Rough figures, taken from calculations and perturbed at random

* monoclinic HfO2 (P21/c), Mg at a Hf site beside a C_O substitution: approximate HSE06 equilibrium binding energy at mid-gap 3.17 eV